Estimates, from a fitted model

Each compound, then its ML-estimated ΔH_f [eV/atom]
BrO = -0.07
TiRb2I7Cl = -1.2
Fe2GeO5 = -1.8
FeSb2Se4 = -0.30
Mo2Nd2O9 = -2.8
Zn4TiSi2O10 = -2.5
R-3c ZnCo(SiS3)2 = -0.8
Pt2NaS3 = -0.63
TiLa2 = -0.01
Na3PdAuSe2S3 = -0.69
HoFe6Ge6 = -0.28
TiNi2S4 = -0.9
ZnSi (P4/mmm, No. 123) = 0.03
Pd3K = -0.05
Ti2Tb2S7 (Fd-3m, No. 227) = -1.9
gallium vanadate (P3_121, No. 152) = -2.3